Estimates, from a fitted model

compound | ML-estimated shear modulus [GPa]
BSr7Br3O7 = 28.4
caesium magnesium fluoride (CsMgF3) = 26.6
ClGa2C2 = 23.2
LiAlS2 = 23.4
ErV0.96Hf0.04B4 [#55] = 187
Nb0.8V0.2C0.87 = 177
Ti3Si0.67Ge0.33C2 = 136
Ce2Al3Mo4C3 = 86
Ca0.94Yb0.06 [#229] = 8.1
Sc2AlC = 66
SmHo6TaMn4O21 = 83
CeNa4SiZn2Ge2 = 21.4
Ta0.95Ti0.05 = 67
MnCr2C = 128
SiCu2O4 = 54
silver monohydride (AgH) [#225] = 19.1
Sr2CaMoS6 = 21.3
Gd2Si2N7 = 80
Ti3Si0.65Ge0.35C2 = 136
Fe0.8Mg0.2 [Im-3m] = 56
CrNbCN = 168
BaS2Sc2 = 37.9
Fe0.64Ni0.36 = 54
YNb3Ir3 = 69